Approximate values from a learned model

[ML-r2SCAN] alpha-GaGeTe, neutral vacancy on the Te sublattice (V_Te), tellurium chemical potential at its upper limit: defect formation enthalpy ΔHf = 2.69 eV
[ML-PBEsol] Ba2Au4InSn3 (P-4m2), neutral Au vacancy, Au-rich: defect formation enthalpy ΔHf = 0.90 eV
[ML-r²SCAN+U] Y2Se2O7 (P21/c), neutral vacancy on the O sublattice (V_O), oxygen chemical potential at its upper limit: defect formation enthalpy ΔHf = 2.74 eV
[ML-r²SCAN+U] NiIn3O6 (Pcca), neutral vacancy on the Ni sublattice (V_Ni), nickel chemical potential at its upper limit: defect formation enthalpy ΔHf = 5.24 eV
[ML-r²SCAN+rVV10] Ba2YAgAsBr5 (R-3m), neutral vacancy on the Br sublattice (V_Br), bromine chemical potential at its upper limit: defect formation enthalpy ΔHf = 3.71 eV
[ML-r2SCAN] Lu2MoWN6 (Fddd), neutral N vacancy, N-rich: defect formation enthalpy ΔHf = 2.24 eV
[ML-r2SCAN] K2MoO2S2 (C2/c), neutral vacancy on the S sublattice (V_S), sulfur chemical potential at its upper limit: defect formation enthalpy ΔHf = 2.99 eV
[ML-r2SCAN] TbZrPt6 (Fm-3m), neutral vacancy on the Pt sublattice (V_Pt), platinum chemical potential at its upper limit: defect formation enthalpy ΔHf = 1.66 eV
[ML-r2SCAN] Ni6Zn2N (P4/mmm), neutral N vacancy, N-rich: defect formation enthalpy ΔHf = 0.58 eV
[ML-r2SCAN] Zr3Fe8Cu (R3m), neutral vacancy on the Zr sublattice (V_Zr), zirconium chemical potential at its upper limit: defect formation enthalpy ΔHf = 3.02 eV
[ML-r2SCAN] Mg2SO4 (Imma), neutral vacancy on the O sublattice (V_O), oxygen chemical potential at its upper limit: defect formation enthalpy ΔHf = 4.11 eV
[ML-r2SCAN] Be6NiAg3N2 (P21), neutral N vacancy, N-rich: defect formation enthalpy ΔHf = 4.00 eV